Machine-learning estimates, not calculations

Calculations on the Fe(110)/Mg2NF(101) interface with ML-estimated r2SCAN+rVV10 (remark: this method failed a lab check: work of separation) yield a work of separation of 0.96 J/m².

Calculations on Pm-3m PdCu3(100) on Pca21 ZrO2(100) with ML-estimated r2SCAN+rVV10 (remark: this method failed a lab check: work of separation) yield a work of separation of 1.31 J/m².

With ML-estimated r2SCAN+rVV10, we obtain for the YGe(111)/SrCu2O2(100) interface (remark: this method failed a lab check: work of separation) a work of separation of 1.39 J/m².

With ML-estimated r2SCAN+rVV10, we obtain for the RbLuO2(10-14)/HfSe2(0001) interface a work of separation of 0.48 J/m².